ML-DFT-r2SCAN gives In3ScYNd3O13 (Cmc2_1, #36) (temperature: 300 K) a frequency below which heat is carried (50%) of 47.1 cm-1. ML-r2SCAN+U predicts that Ni2MgCuO4 (C2/m, #12) (temperature: 300 K) has a frequency below which heat is carried (50%) of 80.1 cm-1. ML-DFT-r2SCAN predicts that GaLaOS2 (Pbcm, #57) (temperature: 300 K) has a frequency below which heat is carried (50%) of 53.1 cm-1. ML-DFT-r2SCAN predicts that Sr2CdSi2Ag2TeS7 (Cm, #8) (temperature: 300 K) has a frequency below which heat is carried (50%) of 24.3 cm-1. ML-r2SCAN+U gives FeBiSrSiO6 (R3, #146) (temperature: 300 K) a frequency below which heat is carried (50%) of 47.7 cm-1. ML-DFT-r2SCAN predicts that CaBSe3H (P2_1/c, #14) (temperature: 300 K) has a frequency below which heat is carried (50%) of 33.3 cm-1. ML-DFT-r2SCAN predicts that ZnLi2GeSe4 (I-42m, #121) (temperature: 300 K) has a frequency below which heat is carried (50%) of 40.7 cm-1. ML-DFT-r2SCAN gives CuLa3O6 (P2/m, #10) (temperature: 300 K) a frequency below which heat is carried (50%) of 56.6 cm-1. ML-r2SCAN+rVV10 gives TiLi2Fr2Se4 (P4_2/mcm, #132) (temperature: 300 K) a frequency below which heat is carried (50%) of 26.0 cm-1. ML-r2SCAN+U gives Sr8P5F (P1, #1) (temperature: 300 K) a frequency below which heat is carried (50%) of 36.8 cm-1. ML-r2SCAN+rVV10 predicts that Mo2OSeS2 (P3m1, #156) (temperature: 300 K) has a frequency below which heat is carried (50%) of 97 cm-1. ML-r2SCAN+U gives Zn2YSbO6 (R3, #146) (temperature: 300 K) a frequency below which heat is carried (50%) of 57.2 cm-1. ML-DFT-r2SCAN predicts that La2OSeCl2 (P6_3/m, #176) (temperature: 300 K) has a frequency below which heat is carried (50%) of 45.1 cm-1. ML-r2SCAN+rVV10 predicts that ThAgKSe3 (Cmcm, #63) (temperature: 300 K) has a frequency below which heat is carried (50%) of 33.0 cm-1. ML-r2SCAN+U gives HgCu2SiO5 (C2/m, #12) (temperature: 300 K) a frequency below which heat is carried (50%) of 50.4 cm-1. ML-DFT-r2SCAN gives Ce2LiSr4H17 (R3, #146) (temperature: 300 K) a frequency below which heat is carried (50%) of 48.2 cm-1.